Machine-learning estimates, not calculations

formula, theory, remark, result
CuTe (001) [Pmmn] deposited on CuAlSe2 (101) [I-42d], estimated r²SCAN+rVV10, this method failed a lab check: work of separation, separation work 0.21 J m-2
F-43m GaN(100) on P4/nmm BaHCl(001), estimated r²SCAN+rVV10, -, separation work 1.36 J m-2
TcP3 (100) [Pnma] deposited on K3OI (100) [Pm-3m], estimated r²SCAN+rVV10, -, separation work 0.74 J m-2
Fm-3m HfC(100) on Pnma Cr3C(001), estimated r²SCAN+rVV10, -, separation work 4.03 J m-2
CdSe (110) [F-43m] deposited on InAs (110) [F-43m], estimated r²SCAN+rVV10, -, separation work 1.14 J m-2
P4/nmm HfSiS(001) on R-3m KErTe2(10-11), estimated r²SCAN+rVV10, this method failed a lab check: work of separation, separation work 0.21 J m-2
Pnma SrGd2O4(001) on Fm-3m K2SnCl6(110), estimated r²SCAN+rVV10, -, separation work 0.61 J m-2
P63/mmc Ru(0001) on P-62m Pd2Si(10-10), estimated r²SCAN+rVV10, -, separation work 4.01 J m-2
MnPt (001) [P4/mmm] deposited on YCu5 (10-10) [P6/mmm], estimated r²SCAN+rVV10, -, separation work 3.37 J m-2
Bi2O2Se (112) [I4/mmm] deposited on BiOI (001) [P4/nmm], estimated r²SCAN+rVV10, -, separation work 0.3 J m-2
Ba2Nb5O9 (001) [P4/mmm] deposited on SrMg (111) [Pm-3m], estimated r²SCAN+rVV10, -, separation work 1.91 J m-2
I4/mmm NbGa3(001) on I-4 Cu2ZnSnS4(001), estimated r²SCAN+rVV10, this method failed a lab check: work of separation, separation work 2.01 J m-2
Pb (001) in contact with Ta2C (0001), estimated r²SCAN+rVV10, "this method has passed no lab check, and failed one on pairs that react", ideal work of separation (W_sep) 2.56 J m-2
Hf5Te4 (110) [I4/m] deposited on IrGe (011) [Pnma], estimated r²SCAN+rVV10, -, separation work 1.86 J m-2
CuAl2 (211) [I4/mcm] deposited on RuAl2 (111) [Fddd], estimated r²SCAN+rVV10, this method failed a lab check: work of separation, separation work 2.65 J m-2
Cu2CdSiS4 (010) [Pmn21] deposited on Bi2O2Se (101) [I4/mmm], estimated r²SCAN+rVV10, -, separation work 0.41 J m-2
ScPt3 (110) [Pm-3m] deposited on YPt3 (100) [Pm-3m], estimated r²SCAN+rVV10, -, separation work 4.16 J m-2
W (110) in contact with MoO2 (100), estimated r²SCAN+rVV10, "this method has passed no lab check, and failed one on pairs that react", ideal work of separation (W_sep) 2.8 J m-2
Ta(110) on ThO2(111) (fluorite structure), estimated r²SCAN+rVV10, this method failed a lab check: a work of adhesion's change between two substrates, ideal work of separation (W_sep) 1.54 J m-2
PbF2 (110) [Fm-3m] deposited on BaTiO3 (110) [P4mm], estimated r²SCAN+rVV10, -, separation work 0.86 J m-2
Ir (111) in contact with CeO2 (110), estimated r²SCAN+rVV10, this method failed a lab check: a work of adhesion's change between two substrates, ideal work of separation (W_sep) 1.45 J m-2
BaMoO3 (111) [Pm-3m] deposited on MoN (11-20) [P63mc], estimated r²SCAN+rVV10, -, separation work 3.91 J m-2
LaSe (100) [Fm-3m] deposited on Zr5Te4 (110) [I4/m], estimated r²SCAN+rVV10, -, separation work 0.9 J m-2
F-43m YNiSb(100) on Fm-3m CdF2(111), estimated r²SCAN+rVV10, -, separation work 1.25 J m-2